# Output of a DFT surrogate for known or invented materials

At the ML-r2SCAN + SOC level, K2TlYSe4 (P2/m) shows a conduction-band spin splitting of 0.0 meV. According to ML-r2SCAN + SOC, Rb2CdGeI6 (P1) has a conduction-band spin splitting of 3.3 meV. At the ML-r2SCAN + SOC level, Au2SiSe5 (Cm) shows a conduction-band spin splitting of 25.8 meV. At the ML-r2SCAN + SOC level, C6H4N2S2 (P21/c) shows a conduction-band spin splitting of 0.0 meV. According to ML-r2SCAN + SOC, NaCa4Ag3F12 (P31) has a conduction-band spin splitting of 0.0 meV. According to ML-r2SCAN + SOC, Cs3TlAs2 (Ibam) has a conduction-band spin splitting of 0.0 meV. According to ML-r2SCAN + SOC, C6H12CdO12S2 (P4/mmm) has a conduction-band spin splitting of 0.0 meV. According to ML-r2SCAN + SOC, K3InSn3O9 (C2/m) has a conduction-band spin splitting of 0.0 meV. According to ML-r2SCAN + SOC, LaY3F12 (P-1) has a conduction-band spin splitting of 0.0 meV. At the ML-r2SCAN + SOC level, Sr3MgPtO6 (R-3c) shows a conduction-band spin splitting of 0.0 meV. According to ML-r2SCAN + SOC, YPaSe4 (C2/m) has a conduction-band spin splitting of 0.0 meV. According to ML-r2SCAN + SOC, TlCd2AsO6 (R3) has a conduction-band spin splitting of 0.0 meV. At the ML-r2SCAN + SOC level, W6H15CdN9O3 (Cc) shows a conduction-band spin splitting of 24.1 meV. At the ML-r2SCAN + SOC level, Na3MoN3 (C2/m) shows a conduction-band spin splitting of 0.0 meV. According to ML-r2SCAN + SOC, Ba4CrN4 (Pnma) has a conduction-band spin splitting of 0.0 meV. At the ML-r2SCAN + SOC level, SrFe2TiO6 (P-1) shows a conduction-band spin splitting of 0.0 meV. At the ML-r2SCAN + SOC level, Ba2Sn(OH)8 (P21/c) shows a conduction-band spin splitting of 0.0 meV. At the ML-r2SCAN + SOC level, ordered Cd0.25Zn0.75Se (Pmn21) shows a conduction-band spin splitting of 0.0 meV. According to ML-r2SCAN + SOC, Rb4La3ScS8 (R-3m) has a conduction-band spin splitting of 0.0 meV. At the ML-r2SCAN + SOC level, NaRaSbS3 (Pbam) shows a conduction-band spin splitting of 0.0 meV. At the ML-r2SCAN + SOC level, Sr6Hf2TaAs3O8 (Pnma) shows a conduction-band spin splitting of 0.0 meV. At the ML-r2SCAN + SOC level, C8H7NO4Ti (P-1) shows a conduction-band spin splitting of 0.0 meV. At the ML-r2SCAN + SOC level, CsLaS2 (R-3m) shows a conduction-band spin splitting of 0.0 meV. At the ML-r2SCAN + SOC level, Rb2PdMoSe4 (I-42m) shows a conduction-band spin splitting of 0.2 meV.